Estimates, from a fitted model

For each compound: ML-estimated atomic volume [Å³]; ML-estimated ΔH_f [eV/atom]
Li1 P3 S12 Th2: 24.2 -1.1
As4 O19 Sr3 U2 (C2/c, monoclinic): 14.91 -2.5
Sb5 U3 Y1: 26.5 -0.8
Tb₂.₇U₀.₃Pt₄Ge₆: 18.41 -0.9
Nd2 Ni1 O8 Ru1 Th1: 12.62 -2.9
Co7 Si6 U4: 14.81 -0.60
Ge2 K3 O13 U3: 15.94 -2.8
Al4 Co1 Th1: 17.88 -0.50
UTa2S6: 20.6 -1.4
F3 Pu1 (P6₃/m, hexagonal): 13.65 -4.1
O10 Pb6 Po1 Si1: 17.48 -1.5
F6 Hg1 Pa1 (R-3, rhombohedral): 14.71 -3.2
Np3Cu2Cl: 21.2 -0.59
Ge1 O1 Th1: 18.93 -2.4
Ba6 Fe3 O20 Pa3 Te1: 14.64 -3.0
Ga2 Na2 Po6 Si1: 32.9 -0.41
NaU2InO8: 13.67 -2.8
Th₀.₈Tm₀.₂InAu₂: 21.8 -0.68
Ag3 F3 O3 U1 (R3, rhombohedral): 14.71 -2.0
Ba1 Mn1 O9 Pu1 Ti2: 12.49 -3.1
Np1 Zn2: 19.42 -0.27
Cu2 Eu2 Np1 S5: 21.2 -1.7
S1 Sb3 U5: 25.3 -0.8
Na3NpBr4O2: 25.1 -2.1